Machine-learned estimates follow: all values approximate what the named method would give, and none is a calculation or measurement. Some random noise has been added.

In ML-predicted HSE06, the binding energy (positive if they attract) (between neutral defects) associated with a vacancy of O next to interstitial Mo in Cu2O (Pn-3m) is about 1.16 eV.
Going by ML-predicted r²SCAN, the film-substrate work of separation (including relaxation, with the impurity remaining on the surface where it is more stable) for Pb(001)/Ti-terminated Ti2AlC(0001) (211 MAX structure) with 5.2e14 C atoms per square centimetre between film and substrate (remark: not checked against measurements) should be about 1.6 J m-2.
The table lists the ML-predicted HSE06 pair binding energy (neutral defects, positive means attraction) for an interstitial Cl atom neighboring an interstitial Hf atom (Cl_i–Hf_i) in theta-aluminum oxide as about 5.76 eV.
We report the ML-predicted HSE06 binding energy (positive if they attract) (between neutral defects) for P_O-Pt_i in quartz-type GeO2 as 4.6 eV.
The table lists the ML-predicted r²SCAN interfacial dopant segregation energy for the Sb-on-Si substitution where Ni2Ga3 meets Si(110) (remark: an idealized interface) as -0.8 eV.
